| Formula | Functional | Remark | Volumetric mass density [g/cm³] |
|---|---|---|---|
| a-Hf0.75Y0.25O1.88 | ML-r2SCAN+rVV10 | a learned potential made the glass | 8.48 |